Estimates, from a fitted model

For each compound: ML-estimated average atomic volume [Å³ per atom]; ML-estimated enthalpy of formation [eV/atom]; ML-estimated polycrystalline Young's modulus [GPa]; ML-estimated indentation hardness [GPa]; ML-estimated total thermal conductivity [W/(cm K)]
Ba₂Mg₃Tb₂ [Cmmm, #65] is 35.4 -0.07 31.7 1.3 0.058
CdCeLi is 26.3 -0.22 37.5 1.3 0.12
ordered K₁.₅Li₀.₅S [Pbcn, #60] is 26.8 -1.4 32.0 0.72 0.024
Ni₃Ba₂P₁₀O₃₀ [P2/c, #13] is 13.11 -2.5 91 6.4 0.029
GdNbH₅CO₇ is 10.44 -1.9 63 3.1 0.015
Tl₂₀Cs₃Te₁₃ is 34.8 -0.42 25.8 0.9 0.0053
ClF₇Ni₂Sr₂ is 14.29 -3.1 81 2.6 0.019
SnBeF₆ [Fm-3m, #225] is 13.52 -3.0 94 3.6 0.059
Na2Sm4Cl9O2 [P21/m] is 22.6 -2.8 48.4 1.5 0.012
Ag₂ZnTi is 16.19 -0.09 92 2.2 0.18
Fe₂MgCaK₂F₁₄ is 14.19 -3.0 57 3.1 0.018
Cs2AgNbTe4 is 40.5 -0.74 16.2 1.0 0.0061
VAl₂Eu is 20.0 -0.29 113 3.1 0.065
Mn₃Yb₂Ge₃F₁₈ is 14.12 -3.0 60 3.1 0.014
Ce₀.₄Tm₀.₆ is 32.6 -0.06 45.3 0.52 0.09
Mn₂K₃Se₄ [Cmcm, #63] is 29.2 -1.2 28.0 0.9 0.015
SnAg₂Tb is 21.3 -0.48 81 2.2 0.25
BiFeCl₆ is 26.6 -1.0 23.4 1.1 0.009
AlScZn₃BaO₇ is 12.74 -2.7 151 7.6 0.034
InH6IS4 [C2/c] is 18.50 -0.35 17.5 0.8 0.012
Si2H10C6O7 is 10.38 -0.9 19.7 1.8 0.022
ErTlCl₄ is 29.5 -2.1 24.3 0.57 0.0070
PtBe₁₃ is 8.44 -0.18 278 12 0.54
RbV2I3O13 [Ima2] is 15.70 -1.2 51 2.9 0.011
Fe₂Ba₇Se₆F₈ is 23.1 -2.9 62 2.5 0.019
ZnK₂I₄ is 41.5 -1.3 13.2 0.43 0.0059
CrAg₂S₆ is 20.5 -0.33 41.4 1.9 0.010
RbFeS₂O₈ [C2/m, #12] is 14.17 -1.8 61 4.3 0.032
Cu₂Eu₃ is 29.9 -0.18 30.1 1.0 0.050
Br₃Tm is 33.7 -2.2 23.1 0.67 0.013
BGeAu₂ is 15.20 0.11 75 3.8 0.20
Sr₀.₉₅Mg₀.₀₅Ta₂Bi₂O₉ [Cmc2₁, #36] is 13.66 -2.6 146 5.9 0.013